Surrogate-model predictions

| Crystal | Method | Remark | Work of separation [J m-2] |
|---|---|---|---|
| bilayer Zr2SiAsTe2 | ML-r²SCAN+rVV10 | this method failed a lab check | 0.412 |
| bilayer CrTeS4 | ML-r²SCAN+rVV10 | this method failed a lab check | 0.310 |
| bilayer ZrTeS | ML-r²SCAN+rVV10 | this method failed a lab check | 0.283 |
| bilayer Cu2WS4 | ML-r²SCAN+rVV10 | this method failed a lab check | 0.274 |